Estimated by a model fitted to DFT

ML-r2SCAN+rVV10 predicts that Os(0001) on Mo5Si3(101) (W5Si3 structure) (remark: this method has passed no lab check, and failed one on pairs that react) has a W_sep of 5.31 J/m2.
ML-r2SCAN+rVV10 predicts that Cr2AlC(0001) (P6_3/mmc) on top of NbB2(0001) (P6/mmm) has a W_sep of 5.86 J/m2.
ML-r2SCAN+rVV10 predicts that HfS3(001) (P2_1/m) on top of CsCuO(100) (Cmcm) has a W_sep of 0.43 J/m2.
ML-r2SCAN+rVV10 gives Hf3Te2(001) (I4/mmm) on top of LaTe(100) (Fm-3m) a W_sep of 0.62 J/m2.
ML-r2SCAN+rVV10 predicts that TaSb2(20-1) (C2/m) on top of MoTe2(0001) (P6_3/mmc) (remark: this method failed a lab check: work of separation) has a W_sep of 0.37 J/m2.
ML-r2SCAN+rVV10 gives the Cd(0001)/LiGaO2(010) interface (remark: this method failed a lab check: a work of adhesion's change between two substrates) a W_sep of 0.66 J/m2.
ML-r2SCAN+rVV10 gives PtSi(100) (Pnma) on top of TiGe2(111) (Fddd) a W_sep of 2.15 J/m2.
ML-r2SCAN+rVV10 gives I4/m Nb5Se4(110) on Cmcm TaB(111) a W_sep of 2.08 J/m2.